Learned estimates of DFT results for materials that may not exist (not first-principles results):

Q: What does ML-r2SCAN meta-GGA give for SrMg9Ga3 (C2/m)?
A: The plasma frequency ω_p is 4.86 eV.

Task: estimate the ML-r2SCAN0 result for ordered Mg0.75Zn0.25Te (P-43m).
Answer: low-frequency dielectric constant 7.7

Task: estimate the ML-r2SCAN+rVV10 result for AlGeSe (R-3m).
Answer: hole mass 0.36 m_e

Task: estimate the ML-HSE06 with spin–orbit coupling result for InP/Ga0.5In0.5P on a (001) GaAs0.25P0.75 substrate (remark: this method failed a lab check).
Answer: conduction band offset of In0.5Ga0.5P with respect to InP 0.39 eV

Q: What does ML-HSE06 with spin–orbit coupling give for Ga0.0625In0.9375As/AlP0.0625As0.9375 on a (001) In0.875Al0.125P substrate (remark: this method failed a lab check)?
A: The valence band offset of In0.9375Ga0.0625As with respect to AlAs0.9375P0.0625 is 0.62 eV.

Task: estimate the ML-r2SCAN with HSE06's shift result for glassy Hf0.65Al0.23Zr0.12O1.885 (remark: a learned potential made the glass; this method failed a lab check).
Answer: predicted E_g (Tauc) 5.45 eV

Q: What does ML-r2SCAN+rVV10 give for Ca2V6O17 (P21)?
A: The ΔE_f is -2.70 eV per atom.

Q: What does ML-r2SCAN meta-GGA give for amorphous Sb52Ta29Sr19 oxynitride with 32% N (remark: a learned potential made the glass)?
A: The formation energy is -1.85 eV per atom.

Q: What does ML-r2SCAN+rVV10 give for BiMnTe2Cl (C2/m)?
A: The hole mass is 0.70 m_e.

Q: What does ML-r2SCAN+rVV10 give for the (001) face of Ba2YNi3O7 (Cccm)?
A: The surface energy γ is 1.24 J/m^2.

Q: What does ML-r2SCAN on a learned potential's paths give for carbon diffusion via vacancies in Ca2C2H (C2/c) (path: the easiest)?
A: The migration barrier E_m is 1.55 eV.

Q: What does ML-r2SCAN meta-GGA give for La3Zr21Mn8 (Ama2)?
A: The modulus of rigidity (G) is 35.6 GPa.

Q: What does ML-r2SCAN with HSE06 band edges give for a ScPd/diamond (111) Schottky contact (remark: this method failed a lab check)?
A: The electron Schottky barrier is 4.15 eV.

Q: What does ML-r2SCAN with HSE06 band edges give for the point defect Pd(Sb) in BiPdSbO6 (P-31c) (remark: further charges may be stable)?
A: The (+/0) defect level above the top of the valence band is 0.38 eV.

Task: estimate the ML-r2SCAN+U result for Tl3Cd2MnF9 (P-4m2) (remark: without LO-TO splitting).
Answer: highest optical phonon frequency at Γ 453 cm-1

Q: What does ML-r2SCAN+rVV10 give for K2AgSb (Cmcm) (temperature: 300 K)?
A: The isotopically pure lattice thermal conductivity is 1.18 W m⁻¹ K⁻¹.

Q: What does ML-HSE06 hybrid DFT give for the point defect Hg(Se) in ordered Mg0.5Hg0.5Se (Pmn21) (remark: further charges may be stable)?
A: The (+/0) defect level above the top of the valence band is 1.30 eV.

Task: estimate the ML-r2SCAN+rVV10 result for AcHI2 (R3m).
Answer: hole mass 1.78 m_e

Task: estimate the ML-r2SCAN meta-GGA result for ScBiSe3 (Pnma).
Answer: r2SCAN electronic dielectric constant 10.1

Q: What does ML-HSE06 with spin–orbit coupling give for GaP0.625As0.375/Al0.375Ga0.625As0.0625P0.9375 on a (110) InP0.9375Sb0.0625 substrate (remark: this method failed a lab check)?
A: The valence band offset of GaAs0.375P0.625 with respect to Al0.375Ga0.625As0.0625P0.9375 is 0.27 eV.

Task: estimate the ML-r2SCAN meta-GGA result for the neutral point defect V(Ru) in YAsRu4 (Pm) (ruthenium chemical potential at its upper limit).
Answer: ΔE_f 0.49 eV

Q: What does ML-r2SCAN+rVV10 with HSE06 band edges give for the TiN (001)/Li2CO3 (001) interface?
A: The electron Schottky barrier is 2.00 eV.

Task: estimate the ML-HSE06 hybrid DFT result for Ge16H12I2Cl4 (P21/c).
Answer: predicted bandgap energy 1.76 eV

Task: estimate the ML-r2SCAN+rVV10 result for Cs2PuS2Cl2 (Pnna).
Answer: hole mass 2.39 m_e

Q: What does ML-r2SCAN+U give for HfSn2O6 (Pbcn) (remark: without LO-TO splitting)?
A: The highest optical phonon frequency at Γ is 778 cm-1.

Q: What does ML-r2SCAN meta-GGA give for Bi2ZnPtO6 (P21/c)?
A: The hole mass is 1.91 m_e.

Q: What does ML-r2SCAN meta-GGA give for the (110) face of ScTiCu2Au4 (Fm-3m)?
A: The DFT-r2SCAN adsorption energy of atomic fluorine is -2.06 eV.

Task: estimate the ML-r2SCAN meta-GGA result for the (103) face of TiVCo2SnBi (P-4m2).
Answer: E_vac − E_VBM 4.31 eV

Q: What does ML-r2SCAN with hybrid band edges give for a-Si0.8Ba0.2O1.8 on top of 4H-SiC (remark: a learned potential made the glass; this method failed a lab check)?
A: The conduction band offset of Si0.8Ba0.2O1.8 with respect to 4H-SiC is 2.33 eV.

Task: estimate the ML-r2SCAN meta-GGA result for LaYCo2B6W4 (P4/nmm).
Answer: modulus of rigidity (G) 114 GPa

Task: estimate the ML-r2SCAN meta-GGA result for the neutral point defect V(Co) in ScAc6Co2 (I4mm) (cobalt chemical potential at its upper limit).
Answer: ΔE_f 0.49 eV

Task: estimate the ML-r2SCAN+U result for chromium orthoniobate (CrNbO4) (P63) (remark: without LO-TO splitting).
Answer: highest optical phonon frequency at Γ 834 cm-1